Rough figures, taken from calculations and perturbed at random.

The approximate r²SCAN value of the GB segregation energy at the energetically preferred site for Mg in W at 900 K is about -1.3 eV.
Checked the approximate r²SCAN E$_{a}$ for diffusion for vacancy-mediated vanadium diffusion on the Cu sublattice in fcc Cu (#225) and got about 1.92 eV.
Q: What is the approximate dielectric-dependent hybrid with spin–orbit coupling conduction band offset E$_{c}$(NaTaO$_{3}$) − E$_{c}$(Na$_{0.5}$Ag$_{0.5}$TaO$_{3}$) for the interface of Na$_{0.5}$Ag$_{0.5}$TaO$_{3}$ with NaTaO$_{3}$, coherently strained to (001)-oriented NaTaO$_{3}$ (remark: this method failed a lab check: barrier for electrons)? A: 0.43 eV.
Approximate HSE06 metastable (−/2−) defect level below the bottom of the conduction band for a Cl atom occupying an O lattice site neighboring a Ta atom occupying a Zr lattice site in monoclinic ZrO$_{2}$ (#14): 0.2 eV.
Property: conduction band offset E$_{c}$(Ba$_{5}$Ta$_{4}$O$_{15}$) − E$_{c}$(MoS$_{2}$); system: the hexagonal perovskite Ba$_{5}$Ta$_{4}$O$_{15}$(0001)/hexagonal MoS$_{2}$(0001) interface; approximate r2SCAN+rVV10 with HSE06 band edges value: 3.5 eV.
The value we adopt for the approximate HSE06 with spin–orbit coupling shift in the Schottky barrier for electrons of Se_Si at the a-Ti$_{0.50}$Si$_{0.50}$/Si contact (sample 14, plane 1, site 3, neighbours: 4 Ti, 2 Si) is -0.1 eV.
Entry for Sc incorporated on Al or Ga sites at the Al$_{0.5}$Ga$_{0.5}$As/GaAs(001) heterojunction interface (at a coverage of 1.56 × 10¹⁴ atoms cm⁻²): approximate HSE06 shift of the VBO and CBO (Al$_{0.5}$Ga$_{0.5}$As − GaAs) = about 0.00 eV.
In approximate HSE06, the (6+/4+) defect level below the bottom of the conduction band associated with a C atom occupying an O lattice site neighboring an O vacancy in beta-Ga$_{2}$O$_{3}$ (#12) (remark: C_O–v_O(+6) may not be converged; the host may rearrange around C_O–v_O(+4); the host may rearrange around C_O–v_O(+6)) is about 2.7 eV.
In the approximate HSE06 description of a F atom occupying an O lattice site neighboring a Zr atom occupying a Sc lattice site in cubic Sc$_{2}$O$_{3}$ (#206), the (+/0) defect level above the top of the valence band is 5.1 eV.
For the shift in the Schottky barrier for electrons of Ga for Si in plane 2 (site 1, with 1 Ge and 3 Si as neighbours) at a contact of amorphous Ti0.62(Si,Ge)0.38 on Si0.5Ge0.5, sample 3, approximate r2SCAN (VASP, relaxed) yields about 0.1 eV.
If you need the intergranular segregation free energy for a solid solution of magnesium in rhodium at a temperature of 600 K, approximate r²SCAN gives about -0.38 eV.
Approximate r²SCAN puts the (−/2−) defect level above the top of the valence band for a sulfur divacancy in 2H-WS$_{2}$ (remark: v_S–v_S(-2) has its parts in two layers) at about 1.41 eV.
